| crystal | symmetry | method | result |
|---|---|---|---|
| Mg₁₅In₃Sn₃SeCl₄₃ | Cm | ML-r2SCAN+rVV10 | hole mass 4.5 m_e |
| Li₃FeV₄O₁₂ | P1 | ML-r2SCAN+U | hole mass 17.2 m_e |
| FeTaMnO₆ | P1̄ | ML-r2SCAN+U | hole mass 3.5 m_e |
| LaAlS₃ | Pna2₁ | ML-DFT (r2SCAN) | hole mass 2.51 m_e |
| Sr₂ZrSnO₆ | Fm3̄m | ML-DFT (r2SCAN) | hole mass 1.84 m_e |
| Mg2CdF6 | P-31m | ML-DFT (r2SCAN) | hole mass 3.9 m_e |
| Cd2Nb2O7 | Ima2 | ML-DFT (r2SCAN) | hole mass 2.81 m_e |
| LiH₂F₃ | Pnma | ML-r2SCAN+rVV10 | hole mass 8.6 m_e |
| CeSc₃Al₃BO₁₂ | R32 | ML-r2SCAN+U | hole mass 48 m_e |
| MgIn₅AgSe₉ | F4̄3m | ML-DFT (r2SCAN) | hole mass 1.30 m_e |
| Al₂In₂Te₃Se₂ | P6₁ | ML-HSE06+SOC | hole mass 1.07 m_e |
| Al₂GeTe | I4̄2d | ML-r2SCAN+rVV10 | hole mass 0.47 m_e |
| AgMo₂O₇ | P4̄2₁m | ML-r2SCAN+U | hole mass 5.2 m_e |
| SrLaAsSe | R3m | ML-HSE06 with spin-orbit coupling where it matters, averaged at 300 K, over all directions | average hole effective mass (HSE06) 0.69 m_e |
| Rb₃LiAcZn₂H₁₁ | P1̄ | ML-DFT (r2SCAN) | hole mass 2.07 m_e |
| CoPtGa₂O₆ | Pbam | ML-r2SCAN+U | hole mass 4.9 m_e |
| Ca₂AgPuO₆ | C2/m | ML-DFT (r2SCAN) | hole mass 3.3 m_e |
| CaLuCuSe₃ | Cmcm | ML-DFT (r2SCAN) | hole mass 0.81 m_e |
| Hg3PuO2F6 | Cmmm | ML-r2SCAN+rVV10 | hole mass 3.3 m_e |
| Ti2CrP6O21 | P-1 | ML-r2SCAN+U | hole mass 10.0 m_e |
| ZnNi₂F₆ | P4₂/mnm | ML-r2SCAN+U | hole mass 5.7 m_e |
| Sc(NH₃)Br₃ | R3̄m | ML-r2SCAN+rVV10 | hole mass 1.60 m_e |
| La4MgTe7 | Cm | ML-r2SCAN+rVV10 | hole mass 0.60 m_e |
| CaCd₃Cl₈ | R3̄m | ML-r2SCAN+rVV10 | hole mass 2.62 m_e |